About these data: all values are estimated by a machine-learned model of the named method and are neither calculated nor measured. Some random noise has been added.

Within the ML-estimated DFT-r2SCAN approximation, the work of separation after relaxation for Rh(111) deposited over an amount of N equivalent to 1/2 ML on β-gallia-type Ga2O3(100) (remark: not checked against measurements) takes the value 0.3 J m⁻².
[ML-estimated DFT-r2SCAN] The interface segregation energy (lowest-energy interface site minus semiconductor bulk site) for the Yb3Ge5 (AlB2 type with ordered vacancies)/Ge(111) heterointerface hosting a substitutional As atom (remark: an idealized interface) is about -1.45 eV.
If ML-estimated DFT-HSE06 is used for a W interstitial defect adjacent to a W interstitial defect (W$_\text{i}$–W$_\text{i}$) in zinc-blende Si$_{0.5}$Ge$_{0.5}$ (ordered alloy phase), the resulting pairing energy (neutral defects, positive if bound) is 0.9 eV.
Based on ML-estimated DFT-r2SCAN, the relaxed work of separation for the Pt3Sn(111)/Pd-ended PdCoO2(0001) junction incorporating a sheet density of 1.2e15 Al atoms per cm² (remark: not checked against measurements) is estimated at 3.8 J m⁻².
For the Ti–Ru complex (Ti_Si–Ru_Si) in diamond cubic Si, the E_b (neutral pair from neutral constituents, > 0 is attractive) expected from ML-estimated DFT-HSE06 is 1.1 eV.
In ML-estimated r²SCAN+rVV10, the relaxed interfacial work of separation associated with Ta-ended tungsten carbide-type TaN(10-12) covered first with N at 12.9 atoms per nm² and then with W(110) (remark: this method has passed no lab check, and failed one on pairs that react) is 4.03 J m⁻².
Entry for the Ta(110)/β-gallia-type Al2O3(100) junction incorporating B at 9.2 atoms per nm² (remark: not checked against measurements): ML-estimated DFT-r2SCAN film-substrate work of separation (including relaxation, with the impurity remaining on the surface where it is more stable) = 0.7 J m⁻².
Evaluating the pair binding energy (energy cost of separating the pair) for neutral pair from neutral constituents for a defect pair of Ga incorporated on the In sublattice and N incorporated on the P sublattice in indium phosphide with ML-estimated DFT-HSE06 gives 0.1 eV.
Based on ML-estimated DFT-HSE06, the total binding energy (energy released on assembling the neutral cluster from isolated neutral defects) for the vacancy-centred Sb3CV cluster in Si is estimated at 5.31 eV.
Method: ML-estimated DFT-r2SCAN; property: segregation energy per dopant atom; structure: As occupying one Si site at the Si(001) face beneath a layer of a-Al2Mg2O5 (remark: an idealized interface; a learned potential made the glass); value: -0.8 eV.
With ML-estimated DFT-r2SCAN, the dopant segregation energy (positive if the dopant prefers the semiconductor interior to every interface site) for interstitial Ta placed at the SrGe-on-Si(110) interface (remark: an idealized interface) is -1.4 eV.
Modelling an overlayer of Cr(110) on MgO(110) with B at an areal density of 4.0 nm^-2 at the buried interface (remark: this method failed a lab check: a work of adhesion's change between two substrates) with ML-estimated r²SCAN+rVV10, one finds that the impurity-modified work of separation is 2.6 J m⁻².
ML-estimated DFT-r2SCAN puts the best-site segregation energy (interface minus semiconductor interior) for a single Mg atom replacing Si placed at the ErSi-on-Si(110) interface (remark: an idealized interface) at -1.9 eV.
We report the ML-estimated DFT-r2SCAN best-site segregation energy for the Al interstitial placed at the Hf5Ge3-on-Si(111) interface (remark: an idealized interface) as about -2.6 eV.
